Learned estimates of DFT results for known or invented materials

When the (10-13) surface of ScRh6Sn4 [P-6m2] is calculated with ML-r2SCAN, the WF is 4.35 eV.
When a (0001)-oriented surface of Pd-Ag compound PdAg [R-3m] is calculated with ML-r2SCAN, the WF is 4.78 eV.